Estimates for ideal, clean interfaces

ML-estimated r2SCAN+rVV10 predicts that the Cu (001)/NaF (110) interface (remark: this method failed a lab check: a work of adhesion's change between two substrates) has a work of separation W_sep of 0.57 J m-2.
ML-estimated r2SCAN+rVV10 gives the SrCaSi (100)/ScAlN2 (100) [wurtzite (11-20)] interface a work of separation W_sep of 1.01 J m-2.
ML-estimated r2SCAN+rVV10 predicts that R-3m RbHoS2(0001) on Pmmm KAuO2(011) has a work of separation W_sep of 0.32 J m-2.
ML-estimated r2SCAN+rVV10 predicts that the NbGe2 (10-10)/Pb (100) interface has a work of separation W_sep of 1.49 J m-2.
ML-estimated r2SCAN+rVV10 gives the CoAl (110)/HfC (110) interface (remark: this method has passed no lab check, and failed one on pairs that react) a work of separation W_sep of 4.04 J m-2.
ML-estimated r2SCAN+rVV10 gives the Cr (110)/KrF2 (101) interface (remark: this method failed a lab check: work of separation) a work of separation W_sep of 9.31 J m-2.
ML-estimated r2SCAN+rVV10 predicts that the bcc W (111)/hexagonal CdSe (0001)A interface (remark: this method failed a lab check: work of separation) has a work of separation W_sep of 2.21 J m-2.
ML-estimated r2SCAN+rVV10 gives the Sr3GeO (100)/GaF3 (10-14) interface a work of separation W_sep of 1.83 J m-2.
ML-estimated r2SCAN+rVV10 predicts that the TiTc (100)/AgI (111)B interface (remark: this method failed a lab check: work of separation) has a work of separation W_sep of 1.78 J m-2.
ML-estimated r2SCAN+rVV10 predicts that the BaSnO3 (110)/CaIn2P2 (10-10) interface has a work of separation W_sep of 0.78 J m-2.
ML-estimated r2SCAN+rVV10 predicts that the RuAl2 (111)/Cu2CdSiSe4 (010) interface has a work of separation W_sep of 1.15 J m-2.
ML-estimated r2SCAN+rVV10 gives Fd-3m LuRh2(100) on Pm-3m K3AuO(100) (remark: this method failed a lab check: work of separation) a work of separation W_sep of 1.29 J m-2.